Estimated by a model fitted to DFT

wurtzite ZnO [P63mc], Ca_Zn-S_O complex by estimated HSE06 → pair binding energy at total charge +2 0.08 eV
cubic CaF2, Zn_Ca-Mn_i complex by ML-estimated HSE06 → stabilization energy of the pair in Zn_Ca(-2) + Mn_i(-1) → Zn_Ca–Mn_i(-3) 0.18 eV
rock-salt MgO, first-neighbour pair formed by a vacancy left by a missing Mg atom and the V_O defect by ML-predicted HSE06 → binding energy (positive if they attract) (v_Mg(0) + v_O(+2) → v_Mg–v_O(+2)) 1.19 eV
Si, vacancy-mediated Nb_Si (V_Si partner) in charge state -2, diamond-cubic by estimated HSE06 → migration barrier 1.96 eV
β-Ga2O3, first-neighbour pair formed by a single Al atom replacing Ga and substitutional Fe on the Ga site by surrogate HSE06 → complex binding energy for total charge +1 0.03 eV
wurtzite AlN, first-neighbour pair formed by In at a site normally held by Al and the Te-on-N substitution by ML-HSE06 (remark: shallow levels aren't counted) → thermodynamic charge transition level (0/-1) from the valence band 5.36 eV
zinc-blende GaAs, nearest-neighbor pair of a V_As vacancy and sodium on the gallium site by estimated HSE06 → binding energy (positive if they attract) (between neutral defects) 2.45 eV
Hf0.5Zr0.5O2 in hafnia's polar orthorhombic form, with Hf and Zr in alternate (001) planes, nearest-neighbor pair of interstitial Cu and a V_O vacancy by estimated HSE06 → complex binding energy, v_O(0) + Cu_i(-1) → v_O–Cu_i(-1) 1.38 eV
quartz (SiO2) [P3221], nearest-neighbor pair of an extra, interstitial F atom and Sc in place of one Si atom by ML-HSE06 → binding energy (attraction positive) for Sc_Si(0) + F_i(+1) → Sc_Si–F_i(+1) 1.17 eV
4H-SiC, nearest-neighbour configuration of the Cu interstitial and Se substituting for Si by ML-predicted HSE06 → binding energy of the pair in charge state 0 1.12 eV
zircon-type HfSiO4, Ga replacing a Si atom next to Na replacing a Hf atom by ML-HSE06 → binding energy (positive if they attract) (Ga_Si(-1) + Na_Hf(-1) → Ga_Si–Na_Hf(-2)) 0.05 eV
rutile GeO2 [P42/mnm], complex of Al in place of one Ge atom and Mg in place of one Ge atom by ML-predicted HSE06 (remark: shallow levels aren't counted) → thermodynamic charge transition level (-2/-3) from the valence band 1.84 eV
cubic Y2O3 [Ia-3], La_Y-Si_Y pair by surrogate HSE06 (remark: shallow levels aren't counted) → +2/+1 thermodynamic level (from VBM) 0.68 eV
zinc-blende ZnSe, As(i) in charge state +1 by surrogate r2SCAN → migration energy 0.56 eV
2H-MoS2 [P63/mmc], In-on-Mo substitution immediately neighbouring an interstitial Ni atom by ML-HSE06 → energy released by the reaction In_Mo(-1) + Ni_i(+1) → In_Mo–Ni_i(0) 0.73 eV
zinc-blende ZnTe, interstitial vanadium diffusion, +2 charge state by ML-predicted DFT (r2SCAN) → migration barrier 1.24 eV
SiGe, ordered as zinc blende (the real alloy is random), Sn-on-Si substitution and a single Co interstitial on neighbouring sites by surrogate HSE06 → binding energy for all-neutral constituents 0.05 eV
polar orthorhombic HfO2 [Pca21], one Ag atom in place of a host Hf atom next to one N atom in place of a host O atom by ML-HSE06 (remark: shallow levels aren't counted) → ε(+4/+2) − E_V 1.13 eV
wurtzite BeO, N in interstitial configuration in the +3 charge state by surrogate r2SCAN → long-range migration barrier 2.24 eV
α-Al2O3, As occupying one Al site in the first coordination shell of the Al monovacancy by ML-estimated HSE06 → binding energy (positive if they attract) (As_Al(+2) + v_Al(0) → As_Al–v_Al(+2)) 0.97 eV
hexagonal GaN, Li occupying one Ga site as a nearest neighbour of Fe at an interstitial site by estimated HSE06 (remark: shallow levels aren't counted) → (+1/0) level measured from the valence band maximum 1.3 eV
β-Si3N4, H interstitial with substitutional Ta on the Si site as its nearest neighbour by surrogate HSE06 (remark: shallow levels aren't counted) → ε(-1/-2) measured down from the conduction band edge 0.63 eV
orthorhombic YF3, S(F) diffusing via V(F) in the +2 charge state by surrogate r2SCAN → migration barrier 0.89 eV
cubic diamond (C), complex of a Cu interstitial and a Na interstitial by ML-estimated HSE06 (remark: shallow levels aren't counted) → ε(+2/+1) − E_V 1.96 eV